Estimates, from a fitted model

Columns: ML-estimated band gap [eV]; ML-estimated bulk modulus B [GPa]; ML-estimated maximum zone-centre phonon frequency [cm⁻¹]; ML-estimated volume per atom [Å³]; ML-estimated low-frequency dielectric constant
Rb2Cd(GeS3)2, 2.86, 21.9, 440, 27.0, 8.3
Gd2PCl3, 2.04, 44.3, 300, 25.6, 12.4
Li0.95Rb0.05ScSe2, 2.09, 48.3, 330, 21.2, 19.5
ordered Cd0.5Hg1.5C3S3N3F, 3.48, 14.4, 2100, 19.85, 9.4
ordered Li1.5Cs0.5MoO4, 4.28, 26.3, 950, 16.41, 6.2
HgKPSe4, 2.37, 19.1, 440, 28.8, 11.8
Ba0.9Hg0.1Te, 2.53, 32.8, 120, 40.6, 12.2
GaCa3O3P, 2.74, 83, 650, 16.57, 13.4